Surrogate-model predictions

1. B2 NdZn(110) covered by orthorhombic V₃B₄(001): ML-predicted r²SCAN+rVV10 work of separation 3.32 J/m2